ML-r²SCAN+rVV10 predicts that the (010) face of Mo2Pt5Rh (space group Amm2, #38) has a work function of 5.23 eV.
ML-r²SCAN gives amorphous SiO2/HfO2 with an oxide layer of 75% Eu and 25% Ra (remark: a learned potential made the glass; this method failed a lab check; the HfO2 is largely crystalline) a threshold shift of -0.658 V.
ML-r²SCAN+rVV10 with HSE06 band edges gives a Cl atom occupying a S lattice site in bismuth disulfide (space group C2/m, #12) (Δμ at the growth limit of lowest defect ΔH_f) (remark: further charges may be stable) a formation energy with Fermi level in mid gap of 0.55 eV.
ML-r²SCAN+rVV10 predicts that AlP(110)/c-BN(111)B (remark: this method failed a lab check) has a work of separation of 1.71 J/m².
ML-HSE06 with spin–orbit coupling predicts that an InAs1−xPx (x = 0.5625)/In0.1875Ga0.8125As0.625P0.375 heterostructure, (001) orientation, at the in-plane lattice constant of InP (remark: this method failed a lab check) has a hole barrier from the first layer into the second of -0.19 eV.
ML-r²SCAN+rVV10 gives La3NbO7 (space group P-1, #2) a bulk modulus of 141 GPa.
ML-r²SCAN+rVV10 gives C18H14AuN8 (space group P-1, #2) a hole mass of 7.8 m_e.
ML-r²SCANh predicts that a neutral O vacancy in CsGaK4O4 (space group Pbca, #61) (O-rich growth conditions) has a formation energy of 4.55 eV.
ML-r²SCAN+rVV10 with HSE06 band edges predicts that a CoGe(001) contact to Zn2SnO4(001) [spinel (100)] (remark: this method failed a lab check) has an electron barrier of 0.24 eV.
ML-r²SCAN, quasi-harmonic to first order predicts that CoN2Y (space group P-1, #2) has a mean linear thermal expansion at 300 K by r2SCAN of 7.2 10⁻⁶/K.
ML-BEEF-vdW, on RPBE's structures gives the (110) face of O16Pb4Po3Rb12TeZr3 (space group P-1, #2) an adsorption energy of C by BEEF-vdW of 4.28 eV.
ML-r²SCAN+rVV10 with HSE06 band edges gives Cu(001)/Ti-terminated CaTiO3(010) an electron barrier of 0.37 eV.
ML-HSEsol predicts that Ca2Y2Sc2ZrTiO12 (space group Pc) has a predicted band gap of 5.08 eV.
ML-r²SCAN+rVV10 gives AgAs2CuMg (space group P-3m1, #164) a formation energy of -0.14 eV per atom.
ML-r²SCAN with HSE06 band edges predicts that a Pd atom occupying a Zn lattice site in ordered Mg0.25Zn0.75O (space group Pmn21, #31) (Δμ at the growth limit of lowest defect ΔH_f) (remark: further charges may be stable) has a formation energy with Fermi level in mid gap of 2.45 eV.
ML-HSE predicts that CsFe3H6O14Se2 (space group R-3m, #166) has an electronic permittivity of 3.22.
ML-r²SCAN+rVV10 gives AcBi2K3S3Te3 (space group P63/mmc, #194) an electron effective mass of 0.35 electron masses.
ML-r²SCAN gives a Cu contact on GaAs(110) an interface energy of 1.15 J/m².
ML-r²SCAN gives the (211) face of Bi2LiS4 (space group Fd-3m, #227) a surface energy of 0.20 J/m².
ML-r²SCAN+rVV10 predicts that amorphous Zn30.1In13.7Sn1.8O54.3 (remark: a learned potential made the glass) has a formation energy of -1.62 eV/atom.
ML-r²SCAN+rVV10 gives MgWO4(110)/CaO(100) (remark: this method failed a lab check) a work of separation of 0.78 J/m².
ML-r²SCAN predicts that Al3Au2PtZr3 (space group P-62m, #189) has a plasma frequency of 2.48 eV.
ML-r²SCAN predicts that Al10GeNi5Si2 (space group P4/mmm, #123) (remark: without LO-TO splitting) has a highest zone-center phonon of 404 cm⁻¹.
ML-r²SCAN predicts that Cu3La3Si7 (space group Amm2, #38) has a predicted band gap of 0.00 eV.